Output of a DFT surrogate for known or invented materials (not calculations)

We ran ML-r2SCAN meta-GGA on triclinic Au4MoMn4Y4C3 in P1 and found that its B0 is 109 GPa. When rhombohedral ZnY4S3 in R-3m is calculated with ML-r2SCAN meta-GGA, the B0 is 82 GPa. When tetragonal ZnMg2Ru in P4/mmm is calculated with ML-r2SCAN meta-GGA, the B0 is 94 GPa. We ran ML-r2SCAN meta-GGA on orthorhombic La3Sc3Si4 in Amm2 and found that its B0 is 72 GPa. We ran ML-r2SCAN meta-GGA on tetragonal Sn2Ca3 in P4/mbm and found that its B0 is 38.0 GPa. We ran ML-r2SCAN+rVV10 on rhombohedral SnGaI3 in R-3 and found that its B0 is 12.5 GPa. When orthorhombic AgGa3Al7Ti24 in Pmmm is calculated with ML-r2SCAN meta-GGA, the B0 is 115 GPa. When Co2FeSi4O12 in Fmm2 is calculated with ML-r2SCAN+U+rVV10, the B0 is 95 GPa.